Q: What does ML-r2SCAN meta-GGA give for Nb₃Ba₄O₁₂ [No. 186]?
A: The energy of formation is -3.08 eV/atom.

Q: What does ML-r2SCAN+rVV10 give for a strontium sulfide (100) [Fm3̄m]/Rb₂PtS₂(001) [Immm] stack (remark: this method failed a lab check)?
A: The work of separation is 0.31 J/m².

Q: What does ML-r2SCAN with HSE06's shift give for amorphous Si74La11Al11B4 oxide (remark: a learned potential made the glass; this method failed a lab check)?
A: The estimated Tauc gap is 6.69 eV.

Task: estimate the ML-HSE06+SOC result for the Hg₀.₀₆₂₅Cd₀.₁₂₅Mg₀.₈₁₂₅S₀.₃₁₂₅Te₀.₆₈₇₅/Hg₀.₁₈₇₅Cd₀.₈₁₂₅Se heterojunction on a (001) ZnTe substrate (remark: this method failed a lab check).
Answer: electron barrier from the first layer into the second -1.29 eV

Task: estimate the ML-r2SCAN with HSE06 band edges result for the 4H-SiC(0001)–Pt₅Ga₃ interface (remark: this method failed a lab check).
Answer: electron barrier 1.78 eV

Task: estimate the ML-HSE06 hybrid DFT result for MnOHF [No. 164].
Answer: electronic permittivity 2.61

Task: estimate the ML-DFT (PBEsol) result for ReEuBa₂O₆ [No. 225].
Answer: energy of formation -2.60 eV/atom

Q: What does ML-r2SCAN+rVV10 with HSE06 band edges give for a lead(001)/titanium dioxide (101) (anatase structure) stack?
A: The electron barrier is 0.18 eV.

Task: estimate the ML-r2SCAN+rVV10 result for Im-3m Na(110) on P-3m1 Si2As2Te5(0001) (remark: this method failed a lab check).
Answer: work of separation 0.76 J/m²

Task: estimate the ML-HSE06 hybrid DFT result for Ca₂I₃Br [No. 2].
Answer: estimated band gap 4.79 eV

Task: estimate the ML-r2SCAN+rVV10 result for YTlBa₃Se₆ [No. 167].
Answer: hole mass 1.43 m_e

Task: estimate the ML model of the study of adsorption in HSE06 (starting from r2SCAN's structures) result for a Co₉AlZr₂(113) slab [No. 123].
Answer: adsorption energy of H by HSE06 -0.93 eV

Task: estimate the ML-r2SCAN+rVV10 result for C₂H₆AlBr₃Te [No. 57].
Answer: estimated band gap 4.06 eV

Q: What does ML-r2SCAN meta-GGA give for Al₃Ga₂Ti₃ [No. 127]?
A: The energy of formation is -0.46 eV/atom.

Q: What does ML-r2SCAN meta-GGA give for SnBaSb [No. 129]?
A: The bulk modulus is 30.1 GPa.

Q: What does ML-r2SCAN+rVV10 with HSE06 band edges give for the Cr_Ag defect in AgAlSe₂ (silver aluminum selenide) [No. 122] (remark: further charges may be stable)?
A: The transition level above valence band (0/-1) is 2.32 eV.

Q: What does ML-r2SCAN+rVV10 with HSE06 band edges give for Pbam Ru5Si3(010) on R-3m RbLaO2(10-14) (remark: this method failed a lab check)?
A: The electron barrier is 1.81 eV.

Q: What does ML-r2SCAN+rVV10 give for amorphous Sc–Al–Ta–O (18.3 at.% Sc, 12.3 at.% Al, 6.7 at.% Ta and 62.7 at.% O) (remark: a learned potential made the glass)?
A: The formation energy is -3.46 eV/atom.

Task: estimate the ML-HSE06+SOC result for the Zn₀.₆₂₅Cd₀.₃₇₅Se/In₀.₃₇₅Al₀.₂₅Ga₀.₃₇₅As₀.₅₆₂₅P₀.₄₃₇₅ heterojunction on a (110) Si₀.₇₅Ge₀.₂₅ substrate (remark: this method failed a lab check).
Answer: hole barrier from the first layer into the second -0.55 eV

Task: estimate the ML-r2SCAN+rVV10 result for a (112̄0) slab of BSb (boron antimonide) [No. 186].
Answer: ionization energy 4.79 eV

Q: What does ML-r2SCAN meta-GGA give for a La₃YGa₈Ge₈Au₄(0001) slab [No. 143]?
A: The work function is 4.47 eV.

Q: What does ML-r2SCAN+rVV10 with HSE06 band edges give for a platinum(001)/carbon(110) (diamond structure) stack?
A: The electron barrier is 3.99 eV.

Task: estimate the ML-r2SCAN+rVV10 result for a Sn₃Ag₃Y₃Te₄S₈(331) slab [No. 225].
Answer: ionization energy 5.31 eV

Q: What does ML-r2SCAN meta-GGA give for Rh₂NiS₄ [No. 12]?
A: The bulk modulus is 106 GPa.

Q: What does ML-RPBE give for a CuScSi(210) slab [No. 62]?
A: The adsorption energy of O by RPBE is -1.68 eV.

Task: estimate the ML-r2SCAN+rVV10 result for CdMgBa₃As₄ [No. 5].
Answer: bulk modulus 43.2 GPa

Task: estimate the ML-r2SCAN meta-GGA result for the α-Ga₂O₃(112̄0)–YCu₂ interface.
Answer: interface energy -4.24 J/m²

Q: What does ML-r2SCAN with HSE06 band edges give for AuIn2 on Si(001) (remark: this method failed a lab check)?
A: The electron barrier is 0.67 eV.

Q: What does ML-r2SCAN+rVV10 with HSE06 band edges give for the praseodymium dihydride (111) [Fm3̄m]/praseodymium scandate (101) [Pnma] contact, coincidence cell 3 (remark: this method failed a lab check; 4f levels left out)?
A: The electron barrier is 1.62 eV.

Task: estimate the ML-r2SCAN meta-GGA result for Ru₃Ta₂Sc [No. 123].
Answer: estimated band gap 0.00 eV

Q: What does ML-r2SCAN+rVV10 give for a SrSn₂As₂(0001) [R3̄m]/copper(111) [Fm3̄m] stack, coincidence cell 2 (remark: this method failed a lab check)?
A: The work of separation is 1.29 J/m².

Q: What does ML-r2SCAN+U give for a neutral Se vacancy in Mn8Bi16Se33 [P1] (Se-rich)?
A: The defect formation energy is 0.78 eV.